Machine-learning estimates, not calculations

At the surrogate r2SCAN+rVV10 level, the Pm-3m LaCd (100)/P4/mbm V3B2 (201) interface shows an interface separation energy of 2.74 J/m^2.
According to surrogate r2SCAN+rVV10, I4/mmm Li2CN2(101) on P42/nmc ZrO2(101) has an interface separation energy of 0.8 J/m^2.